Estimates, from a fitted model

Columns: ML-estimated static dielectric constant; ML-estimated formation energy [eV atom⁻¹]; ML-estimated shear modulus [GPa]
O12TeTm6 | 14.7 -3.48 82
C2/m KTa(AsO4)2 | 13.1 -2.06 25.2
Co(NF4)F | 4.34 -1.39 11.4
Nd2O2(SeO4) | 14.2 -2.66 51
Mg0.8Zn0.2O | 11.3 -2.85 112
Ba0.5Zn0.5Fe0.89F4 | 9.1 -2.99 27.5
RbSmTa2O7 | 42.0 -3.19 62
SeF4 | 7.0 -1.68 7.0
R3m AgCAs | 8.0 0.69 21.5
Ba2SrGe2O7 | 10.8 -2.76 35.9
Rb6Zn3SiSnF18 | 8.1 -2.95 18.5
Ba3Nb2ZnS9 | 35.0 -1.65 27.3
Zr2AgP3O12 | 11.7 -2.82 43.3
Sr5Ta1.7Nb2.3O15 | 36.3 -3.27 65
Ca0.25Sr0.75MnO3 | 40.6 -2.56 90
BaSr4Nb4O15 | 53 -3.21 62
P42/mnm NbTiScO6 | 50.0 -3.30 92
F | 2.82 -0.22 3.52
Pd2MoSeO7 | 7.7 -1.16 15.9
AuP3 | 15.0 -0.11 41.5
Tb4O3N2 | 21.7 -2.99 71
CsBC | 11.5 0.03 36.3
Cm Ba0.08Ca3.92ErB3O10 | 10.4 -3.29 45.6
Sr3PtBr8 | 7.5 -1.85 10.5
Nd2Eu6N6O15 | 13.3 -2.31 41.5
TaCu2AsO6 | 13.1 -1.72 29.8
P6322 BaSb4O11 | 14.4 -1.86 42.9
I4/m Ba2TbNbCe0.0151Y0.0029O6.04 | 40.1 -3.41 70
LiNiF3 | 6.8 -2.61 45.2
YTaGeO6 | 18.8 -3.02 80
MnI0.2Br1.8 | 6.8 -1.18 9.7
LiZn(SiO3)(OH) | 6.2 -2.35 32.2